Calculated results with some random noise added

[approximate HSE06] corundum (Al2O3), substitutional carbon on the oxygen sublattice next to a Zr_Al substitution (remark: C_O–Zr_Al(+7) has rearranged away from the named sites; C_O–Zr_Al(+7) may not be converged; C_O–Zr_Al(+5) may not be converged; the host may rearrange around C_O–Zr_Al(+5); the host may rearrange around C_O–Zr_Al(+7)): ε(+7/+5) referenced to the valence band edge = 0.1 eV
[approximate HSE06] zinc-blende GaAs, Zn_Ga substitutional defect in the first coordination shell of one Se atom in place of a host As atom: binding energy (positive if they attract) (Se_As(+1) + Zn_Ga(-1) → Se_As–Zn_Ga(0)) = 0.64 eV
[approximate r2SCAN] Ta (Im-3m), Au_Ta with a neighbouring V_Ta, bcc: migration barrier (in all three dimensions) = 1.7 eV
[approximate HSE06] Y2O3 (Ia-3), interstitial Mn diffusion, bixbyite, charge +3, unpaired electrons: 4 (remark: r2SCAN's barrier changed by -0.33 eV from the smaller supercell to the larger, so it may not be converged in the cell's size): migration energy (in all three dimensions) = 1.25 eV
[approximate HSE06] Hf0.5Zr0.5O2 in hafnia's polar orthorhombic form, with Hf and Zr in alternate (001) planes, C on the O sublattice paired with substitutional F on the O site at nearest-neighbour distance (remark: the host may rearrange around C_O–F_O(+5); the host may rearrange around C_O(+4)): defect-pair binding energy for C_O(+4) + F_O(+1) → C_O–F_O(+5) = -0.38 eV
[approximate HSE06] cubic Sc2O3 (Ia-3), empty O lattice site and the H interstitial side by side (remark: the atom fills the vacancy): position of the 0/-1 level above the VBM = 5.1 eV
[approximate r2SCAN] bixbyite In2O3, +4 state of Si in interstitial configuration: rate-limiting migration barrier (in all three dimensions) = 2.07 eV
[approximate HSE06] monoclinic ZrO2, Hf on Zr's site next to Si on Zr's site: pair binding energy at total charge +1 = 0.47 eV